LiBa4U3O12 in #229, point defect v_Li[0], Li-rich by ML-r2SCAN+U → formation energy before geometry optimization 3.98 eV
SiGeMoO6 in #7, point defect v_Ge[0], Ge-rich by ML-DFT (r2SCAN) → formation energy before geometry optimization 8.2 eV
SrLu2O4 (strontium lutetium oxide) in #62, point defect v_Lu[0], Lu-rich by ML-DFT (r2SCAN) → formation energy before geometry optimization 15.2 eV
Ba2Zn6Ge3 in #189, point defect v_Ba[0], Ba-rich by ML-DFT (r2SCAN) → formation energy before geometry optimization 3.13 eV
Hf3Pt in R32, neutral Pt vacancy, Pt-rich by ML-DFT (r2SCAN) → formation energy before geometry optimization 4.41 eV
CuHg2GaSe4 in #31, point defect v_Se[0], Se-rich by ML-DFT (r2SCAN) → formation energy before geometry optimization 2.73 eV
Sr2Bi2O2Se3 in C2/m, neutral O vacancy, O-rich by ML-r2SCAN+rVV10 → formation energy before geometry optimization 4.12 eV
Na2ThBi6Sb2O17 in P-1, neutral Sb vacancy, Sb-rich by ML-DFT (r2SCAN) → formation energy before geometry optimization 14.2 eV
Ca4Al3Zn5P4 in #71, point defect v_Zn[0], Zn-rich by ML-DFT (r2SCAN) → formation energy before geometry optimization 0.65 eV
BiIn3Se6 in #11, point defect v_Se[0], Se-rich by ML-r2SCAN+rVV10 → formation energy before geometry optimization 2.37 eV
Lu2O2(SO4) (lutetium oxysulfate) in #15, point defect v_O[0], O-rich by ML-DFT (r2SCAN) → formation energy before geometry optimization 3.93 eV
GdP7O19 in #188, point defect v_P[0], P-rich by ML-DFT (r2SCAN) → formation energy before geometry optimization 16.5 eV
GaAlAs2 in #160, point defect v_Al[0], Al-rich by ML-r2SCAN+rVV10 → formation energy before geometry optimization 4.70 eV
ScCuO2 in #166, point defect v_Cu[0], Cu-rich by ML-DFT (r2SCAN) → formation energy before geometry optimization 1.77 eV
Ba2MgO2F2 in #139, point defect v_F[0], F-rich by ML-DFT (r2SCAN) → formation energy before geometry optimization 6.9 eV
B (boron) in #166, point defect v_B[0], B-rich by ML-r2SCAN+rVV10 → formation energy before geometry optimization 4.06 eV
Y2Au in #139, point defect v_Y[0], Y-rich by ML-DFT (r2SCAN) → formation energy before geometry optimization 2.25 eV
Zr2N2Se in #164, point defect v_N[0], N-rich by ML-DFT (r2SCAN) → formation energy before geometry optimization 3.41 eV
Ni3Sn4 in #12, point defect v_Ni[0], Ni-rich by ML-DFT (r2SCAN) → formation energy before geometry optimization 0.88 eV
LaNiSi2 in #63, point defect v_Si[0], Si-rich by ML-DFT (r2SCAN) → formation energy before geometry optimization 1.96 eV
Bi2MgCoO6 in #14, point defect v_Mg[0], Mg-rich by ML-r2SCAN+U → formation energy before geometry optimization 8.1 eV
MnAl (manganese aluminum) in #123, point defect v_Mn[0], Mn-rich by ML-DFT (r2SCAN) → formation energy before geometry optimization 1.65 eV
SrSi4Ge4W in #139, point defect v_Sr[0], Sr-rich by ML-DFT (r2SCAN) → formation energy before geometry optimization 3.32 eV
HoZnIr in #194, point defect v_Zn[0], Zn-rich by ML-DFT (r2SCAN) → formation energy before geometry optimization 1.71 eV